compound  functional  remark  mass per unit volume [g cm⁻³]
a-ZrSiAlON (29 at.% Zr, 5.9 at.% Si, 4.3 at.% Al, 30.4 at.% O and 30.4 at.% N)  ML-r2SCAN+rVV10  a learned potential made the glass  5.05
amorphous Hf42S32Al22Ga4 oxide  ML-r2SCAN+rVV10  a learned potential made the glass  5.43
amorphous indium lead boron gallium oxide (Pb/(In+Pb+B+Ga) = 0.27, B/(In+Pb+B+Ga) = 0.21, Ga/(In+Pb+B+Ga) = 0.1)  ML-r2SCAN+rVV10  a learned potential made the glass  6.52
a-Se-Sn-Ge (14 at.% Sn and 9 at.% Ge, balance Se)  ML-r2SCAN+rVV10  a learned potential made the glass  4.53
amorphous yttrium zirconium hafnium tantalum oxide (Zr/(Y+Zr+Hf+Ta) = 0.15, Hf/(Y+Zr+Hf+Ta) = 0.08, Ta/(Y+Zr+Hf+Ta) = 0.04)  ML-r2SCAN+rVV10  a learned potential made the glass  5.72
a-Se-In-S (33 at.% In and 25 at.% S, balance Se)  ML-r2SCAN+rVV10  a learned potential made the glass  4.91
amorphous Co-B-La-Si alloy (14 at.% B, 12 at.% La and 8 at.% Si, balance Co)  ML-r2SCAN  a learned potential made the glass  7.48
a-Sb-S-As (32 at.% S and 12 at.% As, balance Sb)  ML-r2SCAN+rVV10  a learned potential made the glass  5.05
a-NaZnON (34.1 at.% Na, 29.1 at.% Zn, 18 at.% O and 18.8 at.% N)  ML-r2SCAN+rVV10  a learned potential made the glass  3.87
a-Se-As-Ge-Te (23 at.% As, 23 at.% Ge and 23 at.% Te, balance Se)  ML-r2SCAN+rVV10  a learned potential made the glass  4.78
amorphous zirconium indium aluminum tin oxide (In/(Zr+In+Al+Sn) = 0.23, Al/(Zr+In+Al+Sn) = 0.21, Sn/(Zr+In+Al+Sn) = 0.17)  ML-r2SCAN+rVV10  a learned potential made the glass  5.58
amorphous Si52W43Al5 oxide  ML-r2SCAN+rVV10  a learned potential made the glass  3.85
amorphous Ge58Te21Si21  ML-r2SCAN+rVV10  a learned potential made the glass  4.88
amorphous Sn53In33Ge14 oxide  ML-r2SCAN+rVV10  a learned potential made the glass  6.42
amorphous lanthanum scandium titanium oxide (Sc/(La+Sc+Ti) = 0.32, Ti/(La+Sc+Ti) = 0.23)  ML-r2SCAN+rVV10  a learned potential made the glass  5.17
amorphous Fe-Ta alloy (22 at.% Ta, balance Fe)  ML-r2SCAN  a learned potential made the glass  10.54
a-S-Mg-Sb (27 at.% Mg and 15 at.% Sb, balance S)  ML-r2SCAN+rVV10  a learned potential made the glass  3.32
amorphous Zn67Cu19Sb14 oxide  ML-r2SCAN+rVV10  a learned potential made the glass  5.76
amorphous Fe80B13Co7  ML-r2SCAN  a learned potential made the glass  7.54
amorphous Fe51B29Al20 oxide  ML-r2SCAN+rVV10  a learned potential made the glass  3.75
amorphous Zr69Sr22P9 oxide  ML-r2SCAN+rVV10  a learned potential made the glass  4.89
a-CaLaON (47.5 at.% Ca, 3 at.% La, 44.6 at.% O and 5 at.% N)  ML-r2SCAN+rVV10  a learned potential made the glass  3.13
amorphous Sn41Ge3Se56  ML-r2SCAN+rVV10  a learned potential made the glass  5.29
amorphous boron silicon barium aluminum oxide (Si/(B+Si+Ba+Al) = 0.28, Ba/(B+Si+Ba+Al) = 0.15, Al/(B+Si+Ba+Al) = 0.15)  ML-r2SCAN+rVV10  a learned potential made the glass  2.88
amorphous Ca-doped ZnO (11 cation % Ca)  ML-r2SCAN+rVV10  a learned potential made the glass  5.18
a-Sb-Se (27 at.% Se, balance Sb)  ML-r2SCAN+rVV10  a learned potential made the glass  5.87
a-Te-Se-Sb (18 at.% Se and 17 at.% Sb, balance Te)  ML-r2SCAN+rVV10  a learned potential made the glass  5.66
amorphous tantalum silicon magnesium gallium oxide (Si/(Ta+Si+Mg+Ga) = 0.14, Mg/(Ta+Si+Mg+Ga) = 0.08, Ga/(Ta+Si+Mg+Ga) = 0.04)  ML-r2SCAN+rVV10  a learned potential made the glass  6.56
a-S-Se-B (29 at.% Se and 11 at.% B, balance S)  ML-r2SCAN+rVV10  a learned potential made the glass  2.67
amorphous La56Hf20Al15Si9 oxynitride with 12% N  ML-r2SCAN+rVV10  a learned potential made the glass  6.29
amorphous As17Ge41Te42  ML-r2SCAN+rVV10  a learned potential made the glass  5.36
amorphous Fe69B27Ga4  ML-r2SCAN  a learned potential made the glass  7.24